Estimates for ideal, clean interfaces

Q: What does surrogate r²SCAN+rVV10 give for Pm-3m MgAu(111) on Im-3m Mo(100)?
A: The work of separation is 3.04 J/m^2.

Task: estimate the surrogate r²SCAN+rVV10 result for Pm-3m LiTl(110) on I-4 ZnGa2S4(100) (remark: this method failed a lab check: work of separation).
Answer: work of separation 0.94 J/m^2

Q: What does surrogate r²SCAN+rVV10 give for a film of trigonal CaIr₂P₂(101̄0) on monoclinic HgCdO₂(111̄)?
A: The work of separation is 1.5 J/m^2.

Task: estimate the surrogate r²SCAN+rVV10 result for a film of cubic antiperovskite K₃AuO(110) on orthorhombic K₂Se₃(100).
Answer: work of separation 0.61 J/m^2

Task: estimate the surrogate r²SCAN+rVV10 result for a film of cubic BaMoO₃(100) on ilmenite-type CaSnO₃(0001) (remark: this method failed a lab check: work of separation).
Answer: work of separation 1.28 J/m^2

Task: estimate the surrogate r²SCAN+rVV10 result for a film of tetragonal MoO₂(100) on CsCl-type TbZn(110).
Answer: work of separation 3.21 J/m^2

Q: What does surrogate r²SCAN+rVV10 give for a film of cubic MgAu(111) on wurtz-stannite Cu₂HgSiSe₄(010) (remark: this method failed a lab check: work of separation)?
A: The work of separation is 0.88 J/m^2.

Q: What does surrogate r²SCAN+rVV10 give for a film of cubic ScAl₃(100) on cubic LaPd₃(110)?
A: The work of separation is 3.68 J/m^2.

Task: estimate the surrogate r²SCAN+rVV10 result for a film of hexagonal NbN(101̄1) on trigonal SrMg₂As₂(0001) (remark: this method failed a lab check: work of separation).
Answer: work of separation 2.12 J/m^2

Q: What does surrogate r²SCAN+rVV10 give for a film of hexagonal Nb₂AlC(0001) on rhombohedral LaAlO₃(101̄4) (remark: this method failed a lab check: work of separation)?
A: The work of separation is 2.2 J/m^2.

Task: estimate the surrogate r²SCAN+rVV10 result for a film of hexagonal Nb₂GaC(0001) on D8m V₅Si₃(101).
Answer: work of separation 4.8 J/m^2

Q: What does surrogate r²SCAN+rVV10 give for a film of cubic ZrMo₂(111) on trigonal Ti₆O(0001)?
A: The work of separation is 5.8 J/m^2.

Task: estimate the surrogate r²SCAN+rVV10 result for the CoAl(110)/Ni₂Si(101) interface (remark: this method has passed no lab check, and failed one on pairs that react).
Answer: work of separation 3.68 J/m^2

Task: estimate the surrogate r²SCAN+rVV10 result for Fm-3m LaSe(100) on Fm-3m YN(100) (remark: this method failed a lab check: work of separation).
Answer: work of separation 0.83 J/m^2

Q: What does surrogate r²SCAN+rVV10 give for a film of orthorhombic Pd₃S(111) on tetragonal Ba₂HfS₄(110) (remark: this method failed a lab check: work of separation)?
A: The work of separation is 1.4 J/m^2.

Task: estimate the surrogate r²SCAN+rVV10 result for a film of CrB-type NiB(010) on rhombohedral CaCN₂(011̄2) (remark: this method failed a lab check: work of separation).
Answer: work of separation 0.76 J/m^2